# Machine-learning estimates for real and hypothetical materials

ML-BEEF-vdW, on RPBE's structures run on tantalum silver silicide (Ta3AgSi) (P4/nmm), (001) slab finished: energy of adsorption Ead of oxygen at the BEEF-vdW level = 0.6 eV
ML-HSE06 run on amorphous Si0.59Ti0.23Ta0.18O2.09 (remark: a learned potential made the glass) finished: predicted bandgap with tail states = 4.8 eV
ML-r2SCAN run on La15Zn4Pd3Se8 (P4/mmm) finished: B0 = 63 GPa
ML-evGW0 run on B2O3 (P-62c) finished: predicted band gap = 10.7 eV
ML-HSE06 + spin-orbit coupling run on junction between In0.5625Al0.4375P and Si0.375Ge0.625 on a (110) Si substrate (remark: this method failed a lab check) finished: barrier height for electrons going from In0.5625Al0.4375P to Si0.375Ge0.625 = 0.1 eV
ML-r2SCAN+rVV10 with HSE06 band edges run on ordered InTe0.5S2.5 (P3m1), S-on-In antisite, optimal growth conditions for forming the defect (remark: further charges may be stable) finished: midgap formation energy = 1.0 eV
an ML model of a learned potential run on glassy GaSbSe (atomic ratio Ga:Sb:Se = 11:15:74) finished: mass density = 4.8 g/cm³
ML-HSE06 + spin-orbit coupling run on junction between Hg0.5Cd0.5S and Hg0.0625Zn0.9375Se on a (001) Hg0.5Cd0.5S substrate (remark: this method failed a lab check) finished: barrier height for electrons going from Hg0.5Cd0.5S to Hg0.0625Zn0.9375Se = 1.0 eV
ML-r2SCAN run on scandium indium aluminum oxide (ScInAl2O6) (R3) finished: conduction-band effective mass = 0.5 m_e
ML-r2SCAN+rVV10 with HSE06 band edges run on cubic SrTl(110) on top of cubic CeO2(111) (remark: this method failed a lab check) finished: Schottky barrier to the conduction band = 0.7 eV
ML-r2SCAN run on Zr-La compound Zr2La3 (Cmcm), (170) slab finished: vacuum work function = 3.0 eV
ML-r2SCAN run on ScTi3N4 (R-3m), (11-20) surface finished: vacuum work function = 2.9 eV
ML-r2SCAN with HSE06's shift run on glassy B28Si15.8O21.4N34.8 (remark: a learned potential made the glass; this method failed a lab check) finished: predicted Tauc gap = 4.6 eV
ML-r2SCAN+rVV10 run on Ho3Te2Se2 (C2/m) (remark: 4f levels left out) finished: predicted band gap = 0.0 eV
ML-r2SCAN run on Sr-Er-Pt compound SrErPt4 (F-43m) finished: enthalpy of formation = -1.0 eV atom⁻¹
ML-r2SCAN run on yttrium iron telluride (Y2FeTe2) (R-3), (0001) slab finished: vacuum work function = 4.5 eV
ML-r2SCAN+rVV10 run on V(110) on BiOCl(001) (matlockite structure) (remark: this method failed a lab check) finished: separation work = 1.2 J/m2
an ML model of a dielectric-dependent hybrid + spin-orbit coupling run on junction between SrSnO3 and KNb0.5Sb0.5O3 on a (001) SrTiO3 substrate (remark: this method failed a lab check) finished: barrier height for holes going from SrSnO3 to KNb0.5Sb0.5O3 = -0.1 eV
ML-r2SCAN with HSE06 band edges run on BAs(110)/RhBi2 interface (remark: this method failed a lab check) finished: Schottky barrier to the conduction band = 1.4 eV
ML-r2SCAN+rVV10 run on body-centered tetragonal In(101)/cubic InP(111)B (remark: this method failed a lab check) finished: ideal work of separation (W_sep) = 1.2 J/m2
ML-r2SCAN+rVV10 with HSE06 band edges run on cubic La2Hf2O7(110) covered by α-SrTa2O6(001) finished: barrier height for holes going from SrTa2O6 to La2Hf2O7 = -0.3 eV
ML-r2SCAN run on Fr3Rb(TeO3)2 (P-3m1) finished: electronic dielectric constant = 2.9
an ML model of the study of adsorption in HSE06+D4 (starting from r2SCAN's structures) run on Tb-Ir-Ga compound Tb3Ir3Ga8 (Amm2), (111) slab finished: E_ads of HCOO (HSE06+D4) = -3.2 eV
ML-r2SCAN run on O-terminated diamond(111)/YAg interface finished: energy per unit interface area = -6.3 J/m2